Rough figures, taken from calculations and perturbed at random.

[approximate HSE06] The binding energy (positive if they attract) (Fermi level at the valence band's top) for a complex of boron incorporated on the carbon sublattice and a carbon vacancy defect (B_C–Vac_C) in 4H-silicon carbide (P63mc, #186) is about 0.79 eV.
In the approximate HSE06 description of B on C's site next to P on Si's site in 3C-SiC (F-43m), the binding energy (positive if they attract) (Fermi level at the conduction band's bottom) is about 1.39 eV.
We consider As on Si's site next to P on Si's site in zinc-blende SiGe (F-43m, an ordered alloy) (remark: As_Si–P_Si can rearrange into a lower defect; P_Si(+1) can rearrange into a lower defect), for which the approximate HSE06 binding energy (positive if they attract) (Fermi level at mid-gap) is about -0.36 eV.
In approximate HSE06, the binding energy (positive if they attract) (Fermi level at the conduction band's bottom) associated with a complex of tellurium incorporated on the arsenic sublattice and a hydrogen interstitial defect (Te_As–H_i) in gallium arsenide is 0.97 eV.
The value we adopt for the approximate r2SCAN binding energy (positive if they attract) (F_O(+1) + v_Ga(-3) → F_O–v_Ga(-2)) of F on O's site next to a vacancy of Ga in β-Ga2O3 (C2/m) (remark: v_Ga can rearrange into a lower defect) is 2.1 eV.
For a system consisting of a complex of gallium incorporated on the zirconium sublattice and germanium incorporated on the zirconium sublattice (Ga_Zr–Ge_Zr) in monoclinic zirconia, the approximate PBE0 binding energy (positive if they attract) (Ga_Zr(0) + Ge_Zr(0) → Ga_Zr–Ge_Zr(0)) is about 0.55 eV.
The short answer is that the approximate r2SCAN binding energy (positive if they attract) (Ti_Al(+1) + H_i(+1) → Ti_Al–H_i(+2)) for a complex of titanium incorporated on the aluminum sublattice and a hydrogen interstitial defect (Ti_Al–H_i) in sapphire (alumina) is -0.59 eV.
For the binding energy (positive if they attract) (C_Si(0) + C_i(-1) → C_Si–C_i(-1)) for a complex of a carbon antisite on the silicon site and the carbon self-interstitial (C_Si–C_i) in 4H-silicon carbide, the approximate HSE06 value is 3.27 eV.
Checked the approximate HSE06 binding energy (positive if they attract) (Fermi level at the conduction band's bottom) for Hf on In's site next to Zr on In's site in bixbyite In2O3 (Ia-3) and got about -0.4 eV.
